ML-r2SCAN predicts that Sr5Ge2N6 (100) (space group C2/c) has an ionization potential (IP) of 2.23 eV.

ML-r2SCAN+rVV10 predicts that SiHSeF (12-1) (space group Pm) has an ionization potential (IP) of 6.75 eV.

ML-r2SCAN gives the (11-20) surface of LiHoS2 (space group R-3m) (remark: 4f levels left out) an ionization potential (IP) of 5.60 eV.

ML-r2SCAN+U+rVV10 gives barium antimonate (130) (space group Cmcm) an ionization potential (IP) of 6.23 eV.

ML-r2SCAN+rVV10 gives MnSiSe3 (10-1) (space group P2_1/c) an ionization potential (IP) of 5.62 eV.

ML-r2SCAN+rVV10 gives KSb2Se4 (10-1) (space group P-1) an ionization potential (IP) of 4.42 eV.

ML-r2SCAN+rVV10 gives ZnBeTe2 (10-12) (space group P3m1) an ionization potential (IP) of 5.41 eV.

ML-r2SCAN predicts that SrBeS2 (100) (space group P-1) has an ionization potential (IP) of 5.32 eV.